Estimates for ideal, clean interfaces

Fm-3m ScSe(100) on Fm-3m ZrB12(100) / surrogate r²SCAN+rVV10 / work per unit area to separate the interface into two free surfaces: 2.45 J/m2
Ti5Al2C3(0001) with a Ni2B(110) overlayer / surrogate r²SCAN+rVV10 / work per unit area to separate the interface into two free surfaces: 4.92 J/m2
MnF2(100) with a Li2AgSb(110) overlayer / surrogate r²SCAN+rVV10 / work per unit area to separate the interface into two free surfaces: 1.16 J/m2
CdF2(110) with a ZnAs(010) overlayer / surrogate r²SCAN+rVV10 / work per unit area to separate the interface into two free surfaces: 0.88 J/m2
Pnnm OsP2(101) on P4/nmm LaOBr(001) / surrogate r²SCAN+rVV10 / work per unit area to separate the interface into two free surfaces: 0.42 J/m2
I4/mmm TiH2(101) on Pna21 CdP2(100) / surrogate r²SCAN+rVV10 (remark: this method failed a lab check: work of separation) / work per unit area to separate the interface into two free surfaces: 0.93 J/m2
Zr2Si(001) with a hexagonal NbN(10-10) overlayer / surrogate r²SCAN+rVV10 / work per unit area to separate the interface into two free surfaces: 4.2 J/m2
Pm-3m Po(100) on Cmce P(010) / surrogate r²SCAN+rVV10 (remark: this method failed a lab check: work of separation) / work per unit area to separate the interface into two free surfaces: 0.4 J/m2
rhombohedral LaAlO3(10-11) with a HfB2(0001) overlayer / surrogate r²SCAN+rVV10 (remark: this method failed a lab check: work of separation) / work per unit area to separate the interface into two free surfaces: 1.95 J/m2
Al3Sc(111) bonded to NbO(110) / surrogate r²SCAN+rVV10 (remark: this method has passed no lab check, and failed one on pairs that react) / reversible work per unit area to separate the interface into two free surfaces: 2.81 J/m2
Sb(0001) on Al-ended LiAlO2(101) (γ-LiAlO2 structure) / surrogate r²SCAN+rVV10 (remark: this method failed a lab check: a work of adhesion's change between two substrates) / reversible work per unit area to separate the interface into two free surfaces: 0.37 J/m2
PtGe(001) with an YPt2(100) overlayer / surrogate r²SCAN+rVV10 / work per unit area to separate the interface into two free surfaces: 2.88 J/m2
TlF(100) with a PdCoO2(0001) overlayer / surrogate r²SCAN+rVV10 (remark: this method failed a lab check: work of separation) / work per unit area to separate the interface into two free surfaces: 1.55 J/m2
MgTa2O6(101) with a ZrSiSe(001) overlayer / surrogate r²SCAN+rVV10 (remark: this method failed a lab check: work of separation) / work per unit area to separate the interface into two free surfaces: 0.34 J/m2
Cmcm Fe3Al2Si4(010) on Pnma NiGe(001) / surrogate r²SCAN+rVV10 / work per unit area to separate the interface into two free surfaces: 2.97 J/m2
Ca3SnO(110) with a CaMoO4(101) overlayer / surrogate r²SCAN+rVV10 / work per unit area to separate the interface into two free surfaces: 1.15 J/m2